Estimates for ideal, clean interfaces

NbIr3(111) on a CuAu(001) substrate
functional: ML-predicted r2SCAN+rVV10
ideal work of separation (W_sep): 3.99 J/m^2

NdTe(100) on a NdAlO3(10-14) substrate
functional: ML-predicted r2SCAN+rVV10
remark: this method failed a lab check: work of separation
ideal work of separation (W_sep): 1.08 J/m^2

LiGa(111) on a TiSi(001) substrate
functional: ML-predicted r2SCAN+rVV10
ideal work of separation (W_sep): 1.46 J/m^2

RbGeI3(110) on a Li3NbO4(100) substrate
functional: ML-predicted r2SCAN+rVV10
ideal work of separation (W_sep): 0.2 J/m^2

AlF3(11-20) on a P2O5(100) substrate
functional: ML-predicted r2SCAN+rVV10
ideal work of separation (W_sep): 0.65 J/m^2

RuO2(100) on a PtSn(10-11) substrate
functional: ML-predicted r2SCAN+rVV10
ideal work of separation (W_sep): 1.55 J/m^2

Sr2B2O5(001) on a GaSb(110) substrate
functional: ML-predicted r2SCAN+rVV10
ideal work of separation (W_sep): 0.42 J/m^2

Tl(0001) on ZnTiO3(10−14) (ilmenite structure)
functional: ML-predicted r2SCAN+rVV10
remark: this method failed a lab check: a work of adhesion's change between two substrates
separation work: 0.59 J/m^2